Estimates, from a fitted model

# ML-estimated band gap [electron-volts]; ML-estimated θ_D [kelvins]; ML-estimated formation enthalpy per atom [eV/atom]; ML-estimated isotropic shear modulus [gigapascals]
Ba0.03Pb0.97Se 0.26 170 -0.54 26.1
Rb2CdSnS4 2.86 180 -1.03 11.3
Mn₀.₉₈Zn₀.₀₂CuP 0.69 370 -0.35 54
In0.84Ga0.16Sb 0.24 210 -0.15 23.4
Te₀.₃In₀.₈Hg₀.₂Sb₀.₇ 0.19 180 -0.20 18.9
FeBa₂Ge₂S₆O 2.29 250 -1.42 19.3
BPO₀.₀₄S₃.₉₆ 3.26 240 -0.42 9.1
BaGdCu₀.₉₂K₀.₀₈Se₃ (Cmcm, no. 63) 2.00 210 -1.81 25.6
Mg₀.₂Mn₀.₈SiN₂ 3.75 700 -1.09 92
CsCa0.75Ba0.25Br3 6.32 150 -2.34 9.1
BiSBr₀.₉₄Cl₀.₀₆ 1.91 150 -0.58 13.3
ZnS₀.₆₃Se₀.₃₇ 3.12 310 -0.99 31.6
Mo0.7W0.3S0.62O1.38 1.59 400 -1.69 74
CuGa₂S₄ 1.56 310 -0.78 27.7
SrAg2Sn0.9Ge0.1S4 1.63 200 -0.86 16.1
WSe₁.₄₅Te₀.₅₅ (P6̄m2, no. 187) 1.44 220 -0.49 34.8
InP₀.₈₇Sb₀.₁₃ 1.04 280 -0.31 31.5
As₈Ca₆Cd₃K₆ 1.22 240 -0.87 20.4
Pb₀.₈₅Ca₀.₁₅O₂ 2.06 300 -1.19 44.1
NaAs₁₅ 1.10 220 -0.04 17.0
HoFe₀.₂Cr₀.₈O₃ 2.36 510 -3.13 96
SnSr₃ 0.60 190 -0.50 14.0
CeBa₂SbO₆ (Fm3̄m, no. 225) 2.31 380 -3.00 59
Nd₂H₁₆Se₃O₂₀ 5.29 310 -1.37 14.3